Machine-learning estimates, not calculations

According to surrogate r2SCAN+rVV10, the SrNbO₃ (010)/Os (101̄0) interface has a work of separation per unit area of 3.58 J/m².